Estimates from a network trained on simulations for known or invented materials (not calculations).

With ML-r²SCAN, we obtain for ScNiCu2 in R-3m a states at the Fermi level of 0.534 per eV per atom.

Calculations on MgZn4In in F-43m with ML-r²SCAN yield a states at the Fermi level of 0.319 per eV per atom.

Calculations on ScTcSe4 in Cm, no. 8 with ML-r²SCAN+rVV10 yield a states at the Fermi level of 0.250 per eV per atom.

Calculations on ZnTi2Se4 in C2/m, no. 12 with ML-r²SCAN yield a states at the Fermi level of 0.261 per eV per atom.

Calculations on Rh2ZnSi in Fm-3m, no. 225 with ML-r²SCAN yield a states at the Fermi level of 0.320 per eV per atom.

With ML-r²SCAN, we obtain for Tc5Sn3O in P63/mcm, no. 193 a states at the Fermi level of 0.679 per eV per atom.

With ML-r²SCAN, we obtain for Ca4Ni3Al16 in P4/mmm, no. 123 a states at the Fermi level of 0.255 per eV per atom.

Calculations on FeCo5P in P4/mmm, no. 123 with ML-r²SCAN yield a states at the Fermi level of 0.620 per eV per atom.

Calculations on Ca4Pd2Ag5 in P2/m with ML-r²SCAN yield a states at the Fermi level of 0.341 per eV per atom.

Calculations on Ti3Mn2Ga6 in Pmmn, no. 59 with ML-r²SCAN yield a states at the Fermi level of 0.517 per eV per atom.

Calculations on V2IrSb in P4/mmm with ML-r²SCAN yield a states at the Fermi level of 0.524 per eV per atom.

Calculations on AuTiTe2 in P21/m, no. 11 with ML-r²SCAN yield a states at the Fermi level of 0.284 per eV per atom.

Calculations on Zr4CuGa in P4/mcc with ML-r²SCAN yield a states at the Fermi level of 1.10 per eV per atom.

With ML-r²SCAN, we obtain for V3Mn4Ge in Pmmm, no. 47 a states at the Fermi level of 0.352 per eV per atom.

Calculations on ScPdGa5 in P4/mmm, no. 123 with ML-r²SCAN yield a states at the Fermi level of 0.329 per eV per atom.

With ML-r²SCAN, we obtain for Ta2Co2Ni3Pd in Pmmn, no. 59 a states at the Fermi level of 0.370 per eV per atom.